Surrogate-model predictions

{"compound": "TiSi (210) on a TaON (100) substrate", "method": "surrogate r²SCAN+rVV10", "remark": "this method failed a lab check: work of separation", "separation work [J/m^2]": 1.79}
{"compound": "Pd7Se4 (110) on a Ta2C (0001) substrate", "method": "surrogate r²SCAN+rVV10", "separation work [J/m^2]": 3.99}
{"compound": "Pd3S (001) on a NaLuS2 (0001) substrate", "method": "surrogate r²SCAN+rVV10", "remark": "this method failed a lab check: work of separation", "separation work [J/m^2]": 1.12}
{"compound": "P4132 Ta3Al2C(110) on Fm-3m Ac(110)", "method": "surrogate r²SCAN+rVV10", "separation work [J/m^2]": 2.46}
{"compound": "Nb3Ge (100) on an Y2Si2O7 (110) substrate", "method": "surrogate r²SCAN+rVV10", "remark": "this method failed a lab check: work of separation", "separation work [J/m^2]": 1.31}
{"compound": "AlB2 (0001) on a cubic C (111) substrate", "method": "surrogate r²SCAN+rVV10", "remark": "this method failed a lab check: work of separation", "separation work [J/m^2]": 5.22}
{"compound": "I-42m V3S(110) on Fd-3m TiW(100) [bcc (100)]", "method": "surrogate r²SCAN+rVV10", "separation work [J/m^2]": 4.8}
{"compound": "Fd-3m ZrW2(100) on Fm-3m RbI(100)", "method": "surrogate r²SCAN+rVV10", "remark": "this method failed a lab check: work of separation", "separation work [J/m^2]": 0.97}